Surrogate-model predictions

a film of orthorhombic V3B4(112) on hexagonal WSe2(0001) was studied in ML-estimated r2SCAN+rVV10 (remark: this method failed a lab check: work of separation), where its interfacial work of separation equals 0.57 J/m2.
Within ML-estimated r2SCAN+rVV10, Fm-3m LaTe(100) on I41/amd WB(001) is found to have an interfacial work of separation of 2.1 J/m2.
a film of A15 Nb3Te(100) on rock-salt NdSb(100) was studied in ML-estimated r2SCAN+rVV10, where its interfacial work of separation equals 1.86 J/m2.
a film of cubic YPt3(100) on tetragonal InGaP2(100) [zincblende (110)] was studied in ML-estimated r2SCAN+rVV10 (remark: this method failed a lab check: work of separation), where its interfacial work of separation equals 3.36 J/m2.
Fm-3m Co2MnSi(111) on P-3m1 Ni2In3(10-10) was studied in ML-estimated r2SCAN+rVV10, where its interfacial work of separation equals 3.42 J/m2.
Within ML-estimated r2SCAN+rVV10, Ccce AuSn4(001) on P-3m1 Ba5Ta4O15(0001) (remark: this method failed a lab check: work of separation) is found to have an interfacial work of separation of 0.51 J/m2.
Within ML-estimated r2SCAN+rVV10, a film of tetragonal W2B(101) on tetragonal Pd4Se(110) is found to have an interfacial work of separation of 5.08 J/m2.
a film of cubic SrO(100) on tetragonal RbAlF4(111) was studied in ML-estimated r2SCAN+rVV10, where its interfacial work of separation equals 0.63 J/m2.
a film of hexagonal WC(11-20) on cubic DyH2(110) was studied in ML-estimated r2SCAN+rVV10, where its interfacial work of separation equals 2.99 J/m2.
Within ML-estimated r2SCAN+rVV10, R-3m AgScO2(0001) on I4/mmm CaO2(001) is found to have an interfacial work of separation of 0.94 J/m2.
Within ML-estimated r2SCAN+rVV10, a film of tetragonal Zr5Te4(110) on orthorhombic SnS(100) (remark: this method failed a lab check: work of separation) is found to have an interfacial work of separation of 0.48 J/m2.
Within ML-estimated r2SCAN+rVV10, C2/m TaSb2(20-1) on I41/a BaMoO4(101) (remark: this method failed a lab check: work of separation) is found to have an interfacial work of separation of 0.34 J/m2.
Within ML-estimated r2SCAN+rVV10, Sr(111) on a V2O5(001) (shcherbinaite type) substrate (remark: this method failed a lab check: a work of adhesion's change between two substrates) is found to have an interfacial work of separation of 3.15 J/m2.
Within ML-estimated r2SCAN+rVV10, P63/m Nb3S4(11-20) on P-3m1 HfTe2(0001) is found to have an interfacial work of separation of 0.28 J/m2.
a film of cubic HfN(100) on tetragonal BaHI(001) was studied in ML-estimated r2SCAN+rVV10 (remark: this method failed a lab check: work of separation), where its interfacial work of separation equals 0.52 J/m2.
a film of monoclinic Pt3Si(110) on hexagonal GaN(10-10) was studied in ML-estimated r2SCAN+rVV10 (remark: this method failed a lab check: work of separation), where its interfacial work of separation equals 2.51 J/m2.